All values below are estimates from a machine-learned model of what the named method would give, not calculations or measurements. Some random noise has been added.

ML-estimated HSE06 predicts the defect-pair binding energy (all species neutral, positive for attraction) for the S-on-N substitution as a nearest neighbour of a single Ta atom replacing Si in Si3N4 to be 1.3 eV.
Here the defect-defect binding energy for a complex of an extra Fe atom between lattice sites and Se on the O sublattice at nearest-neighbour separation in TiO2 (P42/mnm) (remark: all defects neutral) is given by ML-estimated HSE06 as about 0.2 eV.
The value we adopt for the ML-estimated HSE06 pair binding strength (energy by which the neutral pair lies below its separate neutral constituents) of SiC (F-43m) containing Se on the C sublattice and substitutional F on the C site as nearest neighbours is 1.4 eV.
We report the ML-estimated HSE06 pairwise binding energy for an extra Sc atom between lattice sites as a nearest neighbour of a single Ni atom replacing B in bulk hexagonal BN (remark: all defects neutral) as 4.19 eV.
Method: ML-estimated HSE06; property: defect-defect binding energy; structure: the Au_Cd substitutional defect immediately neighbouring a vacancy on the Cd sublattice in zinc-blende CdTe (remark: all defects neutral); value: -0.35 eV.
Going by ML-estimated HSE06, the complex binding energy (sum of the two neutral formation energies minus that of the neutral pair) for Sn on the In sublattice directly beside the N_O substitutional defect in crystalline InGaZnO4, with Ga and Zn ordered in rows should be 2.2 eV.
